# A fitted model's guesses for possibly hypothetical materials (not simulated directly)

Formula, Space group, System, Functional, Energy to exchange two nearby atoms [eV]
ZrCoP, Pnma, "pair of Co_Zr and Zr_Co antisite defects, charge: 0", ML-r²SCAN, 4.45
Gd3CuMoIrO10, Pm, "Mo and Ir on each other's sites, charge: 0", ML-r²SCAN, 0.75
YRuIn2, Pnma, "pair of In_Ru and Ru_In antisite defects, charge: 0", ML-r²SCAN, 1.61
VMg2, P6_422, "Mg–V exchange defect, charge: 0", ML-r²SCAN, 0.65
AsPtP, P-6m2, "pair of Pt_P and P_Pt antisite defects, charge: 0", ML-r²SCAN+rVV10, 2.76
HgP2, P2_1/c, "pair of P_Hg and Hg_P antisite defects, charge: 0", ML-r²SCAN+rVV10, 1.99
Cs2TlCa2Cl7, I4/mmm, "Cl and Tl on each other's sites, charge: 0", ML-r²SCAN+rVV10, 2.43
CaPb2WO6, Pa-3, "pair of Ca_W and W_Ca antisite defects, charge: 0", ML-r²SCAN, 3.24
RuOsP4, Fmm2, "pair of P_Ru and Ru_P antisite defects, charge: 0", ML-r²SCAN, 4.14
RbLi3S2, C2/m, "paired Li-on-Rb and Rb-on-Li antisites, charge: 0", ML-r²SCAN, 1.67
Zn2SiSe4, P2_1/c, "pair of Zn_Si and Si_Zn antisite defects, charge: 0", ML-r²SCAN+rVV10, 1.78
SrPdAgSi2, I-4m2, "pair of Si_Pd and Pd_Si antisite defects, charge: 0", ML-r²SCAN, 0.47
lanthanum aluminum oxide, Pnma, "pair of La_Al and Al_La antisite defects, charge: 0", ML-r²SCAN, 7.99
BaAg5, P6/mmm, "pair of Ba_Ag and Ag_Ba antisite defects, charge: 0", ML-r²SCAN, 2.23
ordered In0.125Ga0.875Sb, F-43m, "pair of Ga_In and In_Ga antisite defects, charge: 0", ML-r²SCAN+rVV10, -0.18
ZnGa2SnAs4, I-42m, "pair of Ga_Sn and Sn_Ga antisite defects, charge: 0", ML-r²SCAN+rVV10, 0.23
Mo3Zn, Immm, "pair of Mo_Zn and Zn_Mo antisite defects, charge: 0", ML-r²SCAN, 1.23
LaPtCuIn2, P4/nmm, "pair of Cu_Pt and Pt_Cu antisite defects, charge: 0", ML-r²SCAN, 0.16
KBiCr4O14, I4, "K and Bi on each other's sites, charge: 0", ML-r²SCAN, 0.85
W2PdB2, P4/mbm, "Pd and W on each other's sites, charge: 0", ML-r²SCAN, 2.04
Zr9O2N4, P-3c1, "Zr and N on each other's sites, charge: 0", ML-r²SCAN, 7.77
Sr10Al12Cu9Ni3, Cmmm, "Sr and Ni on each other's sites, charge: 0", ML-r²SCAN, 2.83
YIn3O3, P3m1, "pair of O_Y and Y_O antisite defects, charge: 0", ML-r²SCAN+U, 6.47
Sc3Ti10Bi2N8, P4/mmm, "pair of Ti_Sc and Sc_Ti antisite defects, charge: 0", ML-r²SCAN, 0.03
Hf2TeO6, P2_1, "pair of Hf_Te and Te_Hf antisite defects, charge: 0", ML-r²SCAN, 1.25
W7Zn, C2/m, "pair of W_Zn and Zn_W antisite defects, charge: 0", ML-r²SCAN, 0.54
TaPd7, C2/m, "pair of Pd_Ta and Ta_Pd antisite defects, charge: 0", ML-r²SCAN, 1.17
Sr9Th3Al2Ga6Ge16, P3m1, "pair of Al_Ge and Ge_Al antisite defects, charge: 0", ML-r²SCAN, 0.11
CuAl3As2Te2, P-4m2, "Cu and Al on each other's sites, charge: 0", ML-r²SCAN, 0.74
Mn2GeSi4O12, P1, "pair of Si_Mn and Mn_Si antisite defects, charge: 0", ML-r²SCAN+U, 2.81
SrMg(RuO4)2, C2/m, "pair of Sr_Mg and Mg_Sr antisite defects, charge: 0", ML-r²SCAN+U, 1.67
Y2Si3, Pnma, "pair of Si_Y and Y_Si antisite defects, charge: 0", ML-r²SCAN, 4.06